Values estimated by a neural network for possibly hypothetical materials (not first-principles results):

ML-r2SCAN+rVV10 gives tetragonal Cd4PSe2Cl [I-4, tetragonal] a predicted band gap of 1.15 eV.
ML-HSE06 hybrid DFT predicts that the (100) face of tetragonal ordered ZnMo0.5W0.5O4 [P4bm, tetragonal] (from the bulk band edges) has an ionization energy of 8.58 eV.
ML-r2SCAN+rVV10 gives a film of tetragonal TaNi2(001) on cubic RuTe2(100) (remark: this method failed a lab check) a work of separation of 2.47 J/m².
ML-r2SCAN meta-GGA predicts that orthorhombic LuSi [Cmcm, orthorhombic] has a phonon-limited resistivity at 300 K of 18.6 μΩ cm.
ML-PBEsol + SOC predicts that NiPt8 [I4/mmm] has a phonon-limited resistivity at 300 K of 12.2 μΩ cm.
ML-HSE06 hybrid DFT gives the (103) surface of LaOCl [P4/nmm] (from the bulk band edges) an ionization energy of 7.07 eV.
ML-PBEsol+U predicts that cubic Mn2SiO4 [Fd-3m, cubic] (remark: without LO-TO splitting) has a highest zone-center phonon of 863 cm⁻¹.
ML-r2SCAN+rVV10 predicts that tetragonal CuHgZnAlSe4 [I-4, tetragonal] has a bulk modulus of 67 GPa.